Machine-learning estimates, not calculations

Crystal & Method & Work per unit area to separate the interface into two free surfaces [J/m²] \\
\hline
Al(100) (Fm-3m) with a Fe(110) (Im-3m) overlayer & estimated r²SCAN+rVV10 & 3.9 \\
IrGe(011) (Pnma) with a Pd(111) (Fm-3m) overlayer & estimated r²SCAN+rVV10 & 3.3 \\
C2/m Ni3Sn4(100) on P-6m2 TaN(11-20) & estimated r²SCAN+rVV10 & 3.7 \\
PdSb2(100) (Pa-3) with a ZrW2(111) (Fd-3m) overlayer & estimated r²SCAN+rVV10 & 3.4 \\